Estimates for ideal, clean interfaces

At the ML-r2SCAN+rVV10 level, Im-3m Nb(111) on Pnnm CrB4(001) shows a separation work of 4.5 J m-2.
According to ML-r2SCAN+rVV10, TiSi(110) [Pnma] deposited on Gd$_{2}$BiO$_{2}$(101) [I4/mmm] has a separation work of 1.6 J m-2.
At the ML-r2SCAN+rVV10 level, CoB(110) [Pnma] deposited on TiN(100) [Fm$\bar{3}$m] shows a separation work of 2.6 J m-2.
According to ML-r2SCAN+rVV10, Ibam Ba2ZnSb2(110) on I-42d AgInS2(101) has a separation work of 0.9 J m-2.
According to ML-r2SCAN+rVV10, Pt(100) [Fm$\bar{3}$m] deposited on Cd(0001) [P6$_{3}$/mmc] has a separation work of 3.4 J m-2.
At the ML-r2SCAN+rVV10 level, VN(100) [Fm$\bar{3}$m] deposited on InP(110) [F$\bar{4}$3m] (remark: this method failed a lab check: work of separation) shows a separation work of 0.9 J m-2.
According to ML-r2SCAN+rVV10, 4H SiC(10-10) on R-3m RbTmO2(0001) has a separation work of 0.5 J m-2.
At the ML-r2SCAN+rVV10 level, Pm-3m LaMg(100) on Pm-3m CoAl(110) shows a separation work of 2.9 J m-2.
At the ML-r2SCAN+rVV10 level, Ibam V6Si5(010) on Fm-3m HfC(100) shows a separation work of 3 J m-2.
According to ML-r2SCAN+rVV10, NdCd(110) [Pm$\bar{3}$m] deposited on Ba$_{2}$Nb$_{5}$O$_{9}$(001) [P4/mmm] has a separation work of 1.6 J m-2.
At the ML-r2SCAN+rVV10 level, NiSi$_{2}$(110) [Fm$\bar{3}$m] deposited on RuSi(110) [P2$_{1}$3] (remark: this method failed a lab check: work of separation) shows a separation work of 3.3 J m-2.
At the ML-r2SCAN+rVV10 level, Rh(100) [Fm$\bar{3}$m] deposited on CsPbBr$_{3}$(010) [Pnma] (remark: this method failed a lab check: work of separation) shows a separation work of 1.3 J m-2.
According to ML-r2SCAN+rVV10, Cmcm BaPd(010) on R-3m Ti5Al2C3(0001) has a separation work of 1.9 J m-2.
At the ML-r2SCAN+rVV10 level, Hf$_{2}$S(10$\bar{1}$2) [P6$_{3}$/mmc] deposited on Ni$_{2}$B(110) [I4/mcm] shows a separation work of 4.4 J m-2.
At the ML-r2SCAN+rVV10 level, Cmcm BaPd(111) on P4/mbm Nb3Si2(111) shows a separation work of 2.1 J m-2.
At the ML-r2SCAN+rVV10 level, ScAl$_{3}$(110) [Pm$\bar{3}$m] deposited on SrTiO$_{3}$(110) [Pm$\bar{3}$m] (remark: this method failed a lab check: work of separation) shows a separation work of 1.9 J m-2.
At the ML-r2SCAN+rVV10 level, Zr$_{5}$Te$_{6}$(11$\bar{2}$0) [P$\bar{3}$m1] deposited on Nb$_{5}$Se$_{4}$(100) [I4/m] shows a separation work of 0.8 J m-2.
At the ML-r2SCAN+rVV10 level, PrB$_{6}$(111) [Pm$\bar{3}$m] deposited on Si$_{2}$N$_{2}$O(010) [Cmc2$_{1}$] (remark: this method failed a lab check: work of separation) shows a separation work of 1.9 J m-2.
According to ML-r2SCAN+rVV10, Sn(100) [I4$_{1}$/amd] deposited on RuO$_{2}$(101) [P4$_{2}$/mnm] has a separation work of 1.3 J m-2.
According to ML-r2SCAN+rVV10, C2/m Nb6C5(11-1) on Pmc21 AlInN2(100) [wurtzite (11-20)] (remark: this method failed a lab check: work of separation) has a separation work of 2.5 J m-2.
At the ML-r2SCAN+rVV10 level, PaN(100) [Fm$\bar{3}$m] deposited on Ba$_{2}$ZnN$_{2}$(110) [I4/mmm] (remark: this method failed a lab check: work of separation) shows a separation work of 2.7 J m-2.
According to ML-r2SCAN+rVV10, PtGe$_{2}$(110) [Pnnm] deposited on TiGa$_{3}$(001) [I4/mmm] has a separation work of 2.3 J m-2.
At the ML-r2SCAN+rVV10 level, Rh(110) [Fm$\bar{3}$m] deposited on Pt(110) [Fm$\bar{3}$m] shows a separation work of 5.7 J m-2.
According to ML-r2SCAN+rVV10, Ba$_{3}$MgNb$_{2}$O$_{9}$(01$\bar{1}$1) [P$\bar{3}$m1] deposited on WSe$_{2}$(0001) [P6$_{3}$/mmc] has a separation work of 0.5 J m-2.